AlFeY (P-62m)
functional: ML-r2SCAN meta-GGA
electrical resistivity at 300 K: 92 μΩ-cm